Neither calculated nor measured, every value below is a machine-learned model's estimate of what the named method would find. Some random noise has been added.

Estimated attachment energy (one extra neutral interstitial joining a neutral cluster, positive if bound) for a single B interstitial added to a vacancy decorated with four P on adjacent substitutional sites in germanium (ML-predicted hybrid DFT (HSE06)): about 2.59 eV.
Result for As at a site normally held by Ge placed at the Be-on-Ge(110) interface (remark: an idealized interface), ML-predicted DFT (r2SCAN) level, dopant segregation energy (positive if the dopant prefers the semiconductor interior to every interface site): -0.71 eV.
Method: ML-predicted DFT (r2SCAN); property: best-site segregation energy (interface minus semiconductor interior); structure: Ag at an interstitial site at the interface of Y on Si(111) (remark: an idealized interface); value: about -3.26 eV.
With the ML-predicted hybrid DFT (HSE06) functional, the E_b (neutral defects, energy cost of separating the pair) for Ti on Ga's site next to interstitial Nb in β-Ga2O3 (C2/m) works out to about 0.1 eV.
The ML-predicted hybrid DFT (HSE06) value of the Eb (isolated defects minus complex) for neutral defects for a defect pair of the Si vacancy and As substituting for Zr (V_Si–As_Zr) in zircon-type ZrSiO4 is 5.3 eV.
The ML-predicted DFT (r2SCAN) value of the segregation energy (dopant energy at the best interface site minus that inside the semiconductor) for a substitutional In atom at the boundary between Ge(001) and a film of ZrSi₂ (remark: an idealized interface) is -1.1 eV.
For a system consisting of a pair made of a Nb interstitial and Na incorporated on the Si sublattice in beta-trisilicon tetranitride, the ML-predicted hybrid DFT (HSE06) binding energy (positive if they attract) (between neutral defects) is 6.6 eV.
Q: What is the ML-predicted hybrid DFT (HSE06) complex binding energy for neutral defects (> 0 is attractive) for an O interstitial defect complexed with Na replacing Ge (Oᵢ–Na_{Ge}) in zinc-blende Si₀.₅Ge₀.₅ (alloy with ordered site occupancy)? A: about 2.14 eV.
For a system consisting of the bismuth-nitrogen pair (Bi_{P}–N_{i}) in indium monophosphide, the ML-predicted hybrid DFT (HSE06) pair binding energy (neutral pair from neutral constituents, isolated defects minus complex) is about 0.25 eV.
Entry for ZrH on Si(110) with N at an interstitial site at the interface (remark: an idealized interface): ML-predicted DFT (r2SCAN) segregation energy per dopant atom = -3.29 eV.
